Approximate values from a learned model (not first-principles results):

* Li2 Mg1 S1 Si1 Te3 (P-3m1): ML-r²SCAN and r²SCAN+rVV10 static k value 11.0
* Au1 F6 Li1 Mg1 (P312): ML-r2SCAN meta-GGA effective mass of electrons 7.8 mₑ
* HfTaGa4 (I4/m): ML-r²SCAN, from the Fermi surface mean plasma frequency 4.13 eV
* Nb1 Ni2 Pd3 (Cmmm): ML-r2SCAN meta-GGA ω_p 3.31 eV